Approximate values from a learned model for materials that may not exist

SrZnSe2 (space group Pnma) by ML-r²SCAN+rVV10 shifted to the HSE06 gap => onset of direct absorption at 1 per μm 2.77 eV